These calculated values have been blurred a little, so none is exact

{"formula": "monoclinic hafnia", "case": "Nb-on-Hf substitution next to a native O interstitial", "xc": "approximate DFT-HSE06", "binding energy of the complex (positive means attraction) for Nb(Hf)^1+ + O(i)^2- → (Nb(Hf)–O(i))^1- [eV]": 1}
{"formula": "HZO", "sg": "No. 7", "case": "Mg-on-Hf substitution next to a N-on-O substitution, alloy in an ordered configuration", "xc": "approximate DFT-HSE06", "remark": "the host may rearrange around N_O(+5); N_O(+5) may not be converged", "binding energy of the complex (positive means attraction) for Mg(Hf)^2- + N(O)^5+ → (Mg(Hf)–N(O))^3+ [eV]": 3.5}